Machine-learning estimates, not calculations

- I41/amd Sn(110) on P63/mmc Li3P(0001): estimated r2SCAN+rVV10 (remark: this method failed a lab check: work of separation) separation work 0.73 J/m2
- Pm-3m ZrRh3(110) on F-43m LiZnP(110): estimated r2SCAN+rVV10 (remark: this method failed a lab check: work of separation) separation work 3.09 J/m2
- 6H SiC(0001)A on rhombohedral B₆As(011̄2): estimated r2SCAN+rVV10 separation work 3.44 J/m2
- Sc(0001)/WO₃(1̄01) stack: estimated r2SCAN+rVV10 (remark: this method failed a lab check: a work of adhesion's change between two substrates) ideal work of separation (W_sep) 2.71 J/m2
- cubic HfB₁₂(100) on SiC(110) [F4̄3m]: estimated r2SCAN+rVV10 (remark: this method failed a lab check: work of separation) separation work 3.85 J/m2
- C2/m BaBiO3(111) on F-43m TbNiSb(110): estimated r2SCAN+rVV10 separation work 2.95 J/m2
- tetragonal Ba₄Sb₂O(001) on tetragonal Ca₄As₂O(001): estimated r2SCAN+rVV10 separation work 0.5 J/m2
- Pm-3m PrB6(111) on P63/mmc Lu(0001): estimated r2SCAN+rVV10 separation work 2.93 J/m2
- cubic GaAs(110) on cubic K₂O(110): estimated r2SCAN+rVV10 separation work 0.86 J/m2
- tetragonal CrO₂(110) on cubic GeTe(100): estimated r2SCAN+rVV10 (remark: this method failed a lab check: work of separation) separation work 1 J/m2
- face-centered cubic Pt(111) on cubic ScAl₃(100): estimated r2SCAN+rVV10 separation work 5.13 J/m2
- fcc Cu(111) on orthorhombic SrZnO₂(100): estimated r2SCAN+rVV10 (remark: this method failed a lab check: work of separation) separation work 0.94 J/m2
- Ce(111)/MgO(110) stack: estimated r2SCAN+rVV10 (remark: this method failed a lab check: a work of adhesion's change between two substrates) ideal work of separation (W_sep) 2.26 J/m2
- cubic Cu₃TaSe₄(100) on tetragonal CaHCl(001): estimated r2SCAN+rVV10 separation work 0.5 J/m2
- rhombohedral Y₂C(0001) on orthorhombic Pd₃B(010): estimated r2SCAN+rVV10 separation work 3.03 J/m2
- tetragonal Sn(101) on trigonal La₂O₃(011̄1): estimated r2SCAN+rVV10 (remark: this method failed a lab check: work of separation) separation work 0.7 J/m2